Estimated by a model fitted to DFT

## zinc blende-type BN(110)/Bi(0001) interface
ML-estimated r2SCAN+rVV10 results
remark: this method failed its lab check
W_sep: 0.45 J/m2

## tetragonal TiAl3(112) on an α-Pa(101) substrate
ML-estimated r2SCAN+rVV10 results
W_sep: 2.98 J/m2

## β-Ta2N(10-10) on a cubic LiBr(100) substrate
ML-estimated r2SCAN+rVV10 results
remark: this method failed a lab check: work of separation
W_sep: 0.8 J/m2

## hexagonal Ni3N(0001) on an orthorhombic HfTe5(010) substrate
ML-estimated r2SCAN+rVV10 results
W_sep: 1.37 J/m2

## B27-TiB(101) on a cubic TiN(100) substrate
ML-estimated r2SCAN+rVV10 results
W_sep: 3.01 J/m2

## hexagonal Ru(10-11) on a cubic LuMg(111) substrate
ML-estimated r2SCAN+rVV10 results
W_sep: 3.96 J/m2

## orthorhombic CaAg(010) on a TiSi2(021) (Cmcm) substrate
ML-estimated r2SCAN+rVV10 results
W_sep: 1.81 J/m2

## cubic PbSe(111) on a tetragonal TlInTe2(100) substrate
ML-estimated r2SCAN+rVV10 results
W_sep: 0.32 J/m2

## P63/mmc Cr2AlC(0001) on I4/mcm CuAl2(211)
ML-estimated r2SCAN+rVV10 results
W_sep: 4.39 J/m2

## cubic ScPtSb(110) on a tetragonal ZrO2(100) substrate
ML-estimated r2SCAN+rVV10 results
W_sep: 1.49 J/m2

## AlB2-type YSi2(11-20) on a hexagonal Pt2Si3(0001) substrate
ML-estimated r2SCAN+rVV10 results
W_sep: 2.51 J/m2

## Pnma IrSi(011) on P63/mmc Ti(0001)
ML-estimated r2SCAN+rVV10 results
W_sep: 4.69 J/m2

## P63/mmc MoTe2(0001) on R-3m UO2F2(0001)
ML-estimated r2SCAN+rVV10 results
W_sep: 0.19 J/m2

## trigonal Co2AlSi2(0001) on a cubic Na2S(111) substrate
ML-estimated r2SCAN+rVV10 results
remark: this method failed a lab check: work of separation
W_sep: 0.44 J/m2

## B-terminated TiB2(0001)/Cd(0001) interface
ML-estimated r2SCAN+rVV10 results
remark: this method has passed no lab check, and failed one on pairs that react
W_sep: 2.11 J/m2

## orthorhombic PtSi(100) on an orthorhombic BaGeO3(001) substrate
ML-estimated r2SCAN+rVV10 results
remark: this method failed a lab check: work of separation
W_sep: 1.01 J/m2